{"compound": "CrTbTeO6", "space_group": "P-31c", "method": "ML-r2SCAN+U", "conduction-band effective mass [m_e]": 1.06}